Compound & Symmetry & Case & Method & Remark & Result \\
\hline
hexagonal Si₃N₄(10-10)/4H SiC(10-10) interface & - & - & ML-r²SCAN+rVV10 with HSE06 band edges & - & valence band step from the substrate to the film -0.8 eV \\
junction between Ge and Si₀.₇₈₁₂₅Ge₀.₂₁₈₇₅ on a (001) Si₀.₄₀₆₂₅Ge₀.₅₉₃₇₅ substrate & - & - & ML-HSE06 + SOC & this method failed a lab check & valence band step from the second layer to the first layer 0.6 eV \\
SrCu3O4 & Cmmm & (121) surface & ML-r²SCAN+U+rVV10 & - & surface formation energy 1.1 J m-2 \\
Mn3F8 & Cc & - & ML-r²SCAN+U & - & predicted band gap 1.1 eV \\
CoAl₂O₄(111)/Ba₄As₂O(001) interface & - & - & ML-r²SCAN+rVV10 with HSE06 band edges & - & valence band step from the substrate to the film -2.4 eV \\
Sc₂S₃ (scandium(III) sulfide) & Fddd, orthorhombic & Cr_Sc & ML-HSE06 hybrid DFT & further charges may be stable & charge-state transition level (0/-) referenced to the VBM 1.6 eV \\
Mg₂PdPt₂Sc₂Zn (1 1 2) surface & P4/mmm, tetragonal & - & ML-r2SCAN meta-GGA & - & vacuum work function 3.8 eV \\
C₅H₁₆N₂O₁₁S₂U & P-1, triclinic & - & ML-HSE06 hybrid DFT & - & optical dielectric constant 2.6 \\
Ge₂Sb₂Y₅ & Cmce, orthorhombic & - & ML-r2SCAN meta-GGA & - & bulk modulus B_0 68 GPa \\
AgNiO₄V & Pnma, orthorhombic & - & ML-r2SCAN meta-GGA & - & m_h 4 m₀ \\
melt-quenched amorphous Sb₂₈Si₄₄Se₂₈ & - & - & ML-r²SCAN+rVV10 & a learned potential made the glass & ΔE_form 0.0 eV atom⁻¹ \\
GaNbSb (0 1 0) surface & Cmcm, orthorhombic & - & ML-BEEF-vdW, on RPBE's structures & - & H adsorption energy (BEEF-vdW) 0.1 eV \\